Estimates for ideal, clean interfaces

{"compound": "CoPt(001) (P4/mmm) on Re(10-10) (P63/mmc)", "method": "surrogate r2SCAN+rVV10", "work of separation [J m⁻²]": 5.13}
{"compound": "Nb2GaC(0001) (P63/mmc) on Cu3VS4(110) (P-43m)", "method": "surrogate r2SCAN+rVV10", "remark": "this method failed a lab check: work of separation", "work of separation [J m⁻²]": 3.1}